Surrogate-model predictions

Calculations on ScAl3N4(010) [Cm] [wurtzite (11-20)] covered by Ge2ON2(110) [Cmc21] with ML-estimated r2SCAN+rVV10 yield an interface separation energy of 3.27 J/m².
With ML-estimated r2SCAN+rVV10, we obtain for Ti2GaN(0001) [P63/mmc] covered by TiC(100) [Fm-3m] an interface separation energy of 4.35 J/m².
Calculations on VRh3(110) [Pm-3m] covered by PaAs(100) [Fm-3m] with ML-estimated r2SCAN+rVV10 yield an interface separation energy of 3.99 J/m².
With ML-estimated r2SCAN+rVV10, we obtain for TiAl(101) [P4/mmm] covered by CoSn(20-21) [P6/mmm] an interface separation energy of 3.14 J/m².
With ML-estimated r2SCAN+rVV10, we obtain for Os(0001) [P63/mmc] covered by TaNi2(001) [I4/mmm] an interface separation energy of 5.05 J/m².
With ML-estimated r2SCAN+rVV10, we obtain for Fm-3m Ba2MgWO6(111) on P42/m La2Pd2O5(110) an interface separation energy of 2.08 J/m².
Calculations on ZrMo2O8(20-1) [C2/c] covered by Ni2Si(100) [Pnma] with ML-estimated r2SCAN+rVV10 (remark: this method failed a lab check: work of separation) yield an interface separation energy of 1.64 J/m².
Calculations on AlF3(10-14) [R-3c] covered by Co2MnSi(111) [Fm-3m] with ML-estimated r2SCAN+rVV10 (remark: this method failed a lab check: work of separation) yield an interface separation energy of 0.81 J/m².
Calculations on BaTe2(101) [I4/mcm] covered by HfSiS(001) [P4/nmm] with ML-estimated r2SCAN+rVV10 (remark: this method failed a lab check: work of separation) yield an interface separation energy of 0.38 J/m².
With ML-estimated r2SCAN+rVV10, we obtain for P4/mbm V3B2(100) on P63mc CdSe(10-10) (remark: this method failed a lab check: work of separation) an interface separation energy of 2.03 J/m².
Calculations on SnF3(110) [Fm-3m] covered by TiSi(110) [Pnma] with ML-estimated r2SCAN+rVV10 (remark: this method failed a lab check: work of separation) yield an interface separation energy of 1.52 J/m².
With ML-estimated r2SCAN+rVV10, we obtain for ZrSi2(010) [Cmcm] covered by HfGe2(001) [Cmcm] an interface separation energy of 2.64 J/m².
With ML-estimated r2SCAN+rVV10, we obtain for P63/mmc V2AlC(10-10) on Pm-3m ScPt(110) an interface separation energy of 2.18 J/m².
With ML-estimated r2SCAN+rVV10, we obtain for Cmcm YGe3(010) on Im-3m Nb(110) an interface separation energy of 4.18 J/m².
Calculations on I4/mcm CoSn2(100) on P63/mmc Ti3SiC2(0001) with ML-estimated r2SCAN+rVV10 yield an interface separation energy of 3.13 J/m².
Calculations on NbIr3(111) [Pm-3m] covered by TiAl(101) [P4/mmm] with ML-estimated r2SCAN+rVV10 yield an interface separation energy of 5.46 J/m².